Estimates for ideal, clean interfaces

Compound, Method, Remark, Result
tetragonal ThOS(001)/tetragonal BaHCl(001) junction, surrogate r²SCAN+rVV10, -, ideal work of separation (W_sep) 0.28 J m-2
I-4 Ni3P(100) on Fm-3m LiBr(100), surrogate r²SCAN+rVV10, this method failed a lab check: work of separation, ideal work of separation (W_sep) 0.65 J m-2
P63mc AlN(11-20) on I-42m NiSi3P4(100), surrogate r²SCAN+rVV10, -, ideal work of separation (W_sep) 1.09 J m-2
cubic SrMg(111)/cubic Rb2Te(111) junction, surrogate r²SCAN+rVV10, this method failed a lab check: work of separation, ideal work of separation (W_sep) 0.53 J m-2
orthorhombic MoP2(010)/cubic Mo3Ga(100) junction, surrogate r²SCAN+rVV10, -, ideal work of separation (W_sep) 3.45 J m-2
tetragonal Ti5Te4(110)/tetragonal ZrO2(100) junction, surrogate r²SCAN+rVV10, this method failed a lab check: work of separation, ideal work of separation (W_sep) 0.98 J m-2
orthorhombic CrB(111)/cubic Pd(111) junction, surrogate r²SCAN+rVV10, -, ideal work of separation (W_sep) 4.08 J m-2
cubic Yb(111)/rhombohedral MoB2(01-12) junction, surrogate r²SCAN+rVV10, -, ideal work of separation (W_sep) 2.61 J m-2
tetragonal Pt2Si(100)/hexagonal Tc(0001) junction, surrogate r²SCAN+rVV10, -, ideal work of separation (W_sep) 4.11 J m-2
I4/mcm Mo5Ge3(100) on P42/mnm SnO2(100), surrogate r²SCAN+rVV10, this method failed a lab check: work of separation, ideal work of separation (W_sep) 1.83 J m-2
cubic TmAu(111)/trigonal HfSe2(0001) junction, surrogate r²SCAN+rVV10, this method failed a lab check: work of separation, ideal work of separation (W_sep) 1.39 J m-2
hexagonal MnBi(10-10)/hexagonal TaGe2(10-10) junction, surrogate r²SCAN+rVV10, -, ideal work of separation (W_sep) 1.8 J m-2
hexagonal Hf5Al3N(0001)/tetragonal CoPt(001) junction, surrogate r²SCAN+rVV10, -, ideal work of separation (W_sep) 4.64 J m-2
tetragonal MnPt(001)/hexagonal Ti(10-10) junction, surrogate r²SCAN+rVV10, -, ideal work of separation (W_sep) 4.57 J m-2
interface between Pt(111) and Fe2P-structured Pd2Si(0001), surrogate r²SCAN+rVV10, "this method has passed no lab check, and failed one on pairs that react", separation work 3.52 J m-2
cubic BaMoO3(100)/cubic Nb3Pt(100) junction, surrogate r²SCAN+rVV10, -, ideal work of separation (W_sep) 3.3 J m-2
orthorhombic Zr3AlN(001)/hexagonal InN(11-20) junction, surrogate r²SCAN+rVV10, this method failed a lab check: work of separation, ideal work of separation (W_sep) 3.22 J m-2
cubic Ac(111)/orthorhombic Sr3SiO(100) junction, surrogate r²SCAN+rVV10, this method failed a lab check: work of separation, ideal work of separation (W_sep) 0.83 J m-2
interface between Co(0001) and orthorhombic perovskite-structured YAlO3(100), surrogate r²SCAN+rVV10, this method failed a lab check: a work of adhesion's change between two substrates, separation work 1.38 J m-2
hexagonal AlB2(0001)/monoclinic Ba2TiO4(010) junction, surrogate r²SCAN+rVV10, this method failed a lab check: work of separation, ideal work of separation (W_sep) 0.93 J m-2
tetragonal NbAs(001)/trigonal SnSe2(0001) junction, surrogate r²SCAN+rVV10, this method failed a lab check: work of separation, ideal work of separation (W_sep) 3.42 J m-2
cubic TaIr3(100)/orthorhombic FeP2(101) junction, surrogate r²SCAN+rVV10, this method failed a lab check: work of separation, ideal work of separation (W_sep) 5.1 J m-2
P-3m1 Hf2N2S(0001) on I-42m Cu2ZnGeS4(001), surrogate r²SCAN+rVV10, -, ideal work of separation (W_sep) 0.79 J m-2
cubic Pt(111)/orthorhombic Ni2Si(101) junction, surrogate r²SCAN+rVV10, -, ideal work of separation (W_sep) 4.29 J m-2
cubic SrPd2(111)/hexagonal YCu5(0001) junction, surrogate r²SCAN+rVV10, -, ideal work of separation (W_sep) 2.26 J m-2
Cmc21 BaZnF4(010) on P4mm PbTiO3(100), surrogate r²SCAN+rVV10, -, ideal work of separation (W_sep) 1.11 J m-2
cubic ZrW2(100)/monoclinic Cu6Sn5(001) junction, surrogate r²SCAN+rVV10, -, ideal work of separation (W_sep) 3.89 J m-2
Fm-3m ThGe(100) on Pm-3m YMg(100), surrogate r²SCAN+rVV10, -, ideal work of separation (W_sep) 1.98 J m-2
orthorhombic CaSO4(100)/hexagonal InN(0001)A junction, surrogate r²SCAN+rVV10, -, ideal work of separation (W_sep) 0.87 J m-2
hexagonal Dy(10-10)/rhombohedral PtCoO2(01-12) junction, surrogate r²SCAN+rVV10, -, ideal work of separation (W_sep) 3.95 J m-2
cubic Ir2P(111)/cubic YIr2(111) junction, surrogate r²SCAN+rVV10, -, ideal work of separation (W_sep) 3.63 J m-2
orthorhombic Sr2PdO3(101)/orthorhombic GeSe(100) junction, surrogate r²SCAN+rVV10, -, ideal work of separation (W_sep) 0.83 J m-2